compound, functional, remark, static dielectric constant
amorphous 45GeO2·34SnO2·21WO3, ML-r2SCAN meta-GGA, a learned potential made the glass, 9
amorphous In0.94Zr0.06O0.471N0.706, ML-r2SCAN meta-GGA, a learned potential made the glass, 20
amorphous Si0.55B0.34Mg0.11O0.545N0.784, ML-r2SCAN meta-GGA, a learned potential made the glass, 6.5
amorphous H24In70C6 at 2.861 g/cm³, ML-r2SCAN meta-GGA, a learned potential made the glass, 22
amorphous Sb18Se59Ga23, ML-r2SCAN meta-GGA, a learned potential made the glass, 19
amorphous TiO1.581N0.279, ML-r2SCAN meta-GGA, a learned potential made the glass, 34
amorphous Al16As30Se54, ML-r2SCAN meta-GGA, a learned potential made the glass, 11
amorphous Hf53N32Nb15 oxide, ML-r2SCAN meta-GGA, a learned potential made the glass, 17
amorphous Si31Ga69, ML-r2SCAN meta-GGA, a learned potential made the glass, 19
amorphous Au58Al42 oxynitride with 22% N, ML-r2SCAN meta-GGA, a learned potential made the glass, 14
amorphous Te51La49 oxide, ML-r2SCAN meta-GGA, a learned potential made the glass, 18
amorphous Ge26As9In4S61, ML-r2SCAN meta-GGA, a learned potential made the glass, 8
amorphous 36.1Ta2O5·63.9ZrO2, ML-r2SCAN meta-GGA, a learned potential made the glass, 21
amorphous Zn86Ba14 oxynitride with 50% N, ML-r2SCAN meta-GGA, a learned potential made the glass, 15
amorphous 46.1MgO·21.2In2O3·24.2GeO2·8.5ZnO, ML-r2SCAN meta-GGA, a learned potential made the glass, 12
amorphous Si42Y37Mg21 oxide, ML-r2SCAN meta-GGA, a learned potential made the glass, 11